Estimates for ideal, clean interfaces

rhombohedral RbLaO2(10-14) grown on orthorhombic HfGeTe4(010)
functional: ML-predicted r²SCAN+rVV10
work of separation W_sep: 0.36 J m-2

interface between AgMg(110) and CaMoO4(112) (scheelite structure)
functional: ML-predicted r²SCAN+rVV10
remark: this method failed a lab check: a work of adhesion's change between two substrates
work of separation W_sep: 0.79 J m-2

tetragonal V3B2(201) grown on cubic ZnCr2O4(110)
functional: ML-predicted r²SCAN+rVV10
remark: this method failed a lab check: work of separation
work of separation W_sep: 3.18 J m-2

cubic HfRu(100) grown on cubic YZn(100)
functional: ML-predicted r²SCAN+rVV10
work of separation W_sep: 4.39 J m-2